A fitted model's guesses for known or invented materials (not first-principles results):

With ML-HSE, we obtain for a SnCdSe2(01-18) slab (R3m) (from the bulk band edges) an electron affinity of 4.03 eV.
Calculations on the (001) surface of BaMg2H5C4N5 (P-1) (from the bulk band edges) with ML-r²SCAN yield an electron affinity of 1.14 eV.
With ML-r2SCAN+rVV10, we obtain for a LaSiP3(0 1 1) slab (P21/c) (from the bulk band edges) an electron affinity of 3.67 eV.
Calculations on the (10-12) surface of NdSc(PO4)2 (P-3m1) (from the bulk band edges) with ML-r²SCAN (remark: 4f levels left out) yield an electron affinity of 3.17 eV.